Neural-network predictions (not first-principles results):

Calculations on TlPb3Br2Cl3O5 (space group P21/m, #11) with ML-GW (G0W0@r2SCAN) yield a predicted energy gap of 2.4 eV.